Machine-learning estimates:

We ran ML-r²SCAN+rVV10 on K(110) on MoO2(−101) (tugarinovite structure) (remark: this method failed a lab check) and found that its W_sep is 1.21 J/m^2.
We ran ML-DFT (r2SCAN) on Cs₂AuSn in #121 (remark: without LO-TO splitting) and found that its highest phonon wavenumber at q = 0 (without LO–TO splitting) is 176 1/cm.
We ran ML-r²SCAN+rVV10 on a Nb₂GaC(0001)/SrO(100) junction (remark: this method failed a lab check) and found that its W_sep is 1.09 J/m^2.
We ran ML-DFT (r2SCAN) on glassy Fe₀.₈Ta₀.₁₇Hf₀.₀₃ (remark: a learned potential made the glass; the modulus is about 15% above a fully relaxed glass's) and found that its E-modulus is 147 GPa.
We ran ML-hybrid DFT (HSE06) on a H vacancy in C₉H₂₁Bi in #7 (remark: further charges may be stable) and found that its (−1/0) charge transition level above the VBM is 4.02 eV.
We ran ML-r²SCAN+rVV10 on the (100) surface of La6NiW2O13Br5 in P-1 and found that its VBM depth below vacuum is 4.24 eV.
When a LuPd(100)/AlNbO₄(110) junction is calculated with ML-r²SCAN+rVV10 (remark: this method failed a lab check), the W_sep is 2.24 J/m^2.
We ran ML-r²SCAN+rVV10 with HSE06 band edges on Pm-3m RuAl(110) on P4/nmm LaOBr(001) (remark: this method failed a lab check) and found that its Ec − EF at the interface is 1.47 eV.
We ran ML-DFT (r2SCAN) on a crystalline Nb₃YN₄/HfSiO₄ gate stack (remark: a learned potential made the glass) and found that its rigid work of separation is 1.38 J/m^2.
When the GaAs₀.₆₈₇₅Sb₀.₃₁₂₅/In₀.₉₃₇₅Al₀.₀₆₂₅As heterojunction (substrate: GaAs(001)) is calculated with ML-HSE06 + SOC (remark: this method failed a lab check), the ΔEv (GaAs₀.₆₈₇₅Sb₀.₃₁₂₅ relative to In₀.₉₃₇₅Al₀.₀₆₂₅As) is 0.17 eV.
When GdCdSn in #194 is calculated with ML-DFT (r2SCAN), the elastic shear modulus is 37.5 GPa.
We ran ML-DFT (r2SCAN) on the (11-20) surface plane of Ta₃NbGe₂C₂ in #156 and found that its γ_surf is 2.23 J/m^2.
We ran ML-r²SCAN+rVV10 on the As(01-12)/1L-SnS junction and found that its unrelaxed W_sep is 0.41 J/m^2.
We ran ML-r²SCAN with HSE06 band edges on Be on c-BN(001) (remark: this method failed a lab check) and found that its Ec − EF at the interface is 3.04 eV.
We ran ML-HSE06 + SOC on the InAs₀.₃₁₂₅P₀.₆₈₇₅/AlAs₀.₈₁₂₅Sb₀.₁₈₇₅ heterojunction (substrate: GaAs(001)) (remark: this method failed a lab check) and found that its ΔEc (AlAs₀.₈₁₂₅Sb₀.₁₈₇₅ relative to InAs₀.₃₁₂₅P₀.₆₈₇₅) is 0.40 eV.
When Ta₈Sn in #139 is calculated with ML-DFT-PBEsol, the room-temperature resistivity is 56 μΩ cm.
We ran ML-r²SCAN+rVV10 with HSE06 band edges on LaOS(110) deposited on SiGe(110) and found that its ΔEv (LaOS relative to SiGe) is -0.34 eV.
When NaInS₂ in #15 is calculated with ML-DFT (r2SCAN) (remark: without LO-TO splitting), the highest phonon wavenumber at q = 0 (without LO–TO splitting) is 313 1/cm.
When Al₀.₆₈Si₀.₂₇Ba₀.₀₅O₁.₆₁ glass is calculated with ML-DFT (r2SCAN) (remark: a learned potential made the glass), the dielectric constant κ (static) is 7.39.
When VO(SbO₄) in #85 is calculated with ML-r²SCAN+rVV10, the elastic shear modulus is 46.7 GPa.
When PbLa₂Te₂S₂ in #62 is calculated with ML-HSE06+D3, the estimated band gap Eg is 1.64 eV.
We ran ML-r²SCAN, from the Fermi surface on NaTa₃Se₄ in #194 and found that its mean plasma energy ħω_p is 2.19 eV.
We ran ML-r²SCAN+rVV10 on Si7H7N2NdO8 in P-1 and found that its mh is 6.3 mₑ.
When the (100) surface plane of AgGa(TeO₄)₂ in #12 is calculated with ML-r²SCAN+rVV10, the γ_surf is 0.73 J/m^2.
We ran ML-r²SCAN+rVV10 with HSE06 band edges on a fcc Co(100) contact on Bi₂Se₃O₁₀(100) (remark: this method failed a lab check) and found that its Ec − EF at the interface is 1.76 eV.
When S vacancy in Li8TaNb7S24 in R3 is calculated with ML-hybrid DFT (HSE06) (remark: further charges may be stable), the (0/+1) charge transition level above the VBM is 1.88 eV.
We ran ML-r²SCAN+rVV10 on two-layer Nb₂NiSe₆ (remark: this method failed a lab check) and found that its work of separation W_sep is 0.347 J/m^2.
We ran ML-DFT (r2SCAN) on the ZnSe(001)/NbB interface and found that its specific interface energy γi is 1.47 J/m^2.
When a V(110) contact on SrHfO₃(010) is calculated with ML-r²SCAN+rVV10 with HSE06 band edges (remark: this method failed a lab check), the Ec − EF at the interface is 1.56 eV.
When Hf2ZrO6 in P42/mnm is calculated with ML-r²SCANh, the static k value is 24.5.
When Sn substituting for Ga in Ba₂YGaTe₅ in #36 is calculated with ML-r²SCAN+rVV10 with HSE06 band edges (remark: further charges may be stable), the (0/+1) charge transition level above the VBM is 0.63 eV.
We ran ML-HSE06 + SOC on the Al₀.₅Ga₀.₅N/Mg₀.₁₂₅Zn₀.₈₇₅O heterojunction (substrate: ZnO(0001)) (remark: this method failed a lab check) and found that its ΔEc (Mg₀.₁₂₅Zn₀.₈₇₅O relative to Al₀.₅Ga₀.₅N) is -0.74 eV.